* CdAl₄S₇ (Pmn2₁, no. 31): ML-r2SCAN+rVV10 energy difference between the first and second conduction bands 0.1 eV
* CeZnAsN (R-3m): ML-DFT (r2SCAN) energy offset between the first and second valence bands 0.00 eV